Machine-learning estimates, not calculations

ML-predicted HSE06 run on ferroelectric orthorhombic HfO2, single N atom replacing O with one F atom in an interstitial position as its nearest neighbour (remark: shallow levels aren't counted) finished: position of the 0/-2 level above the VBM = 2.44 eV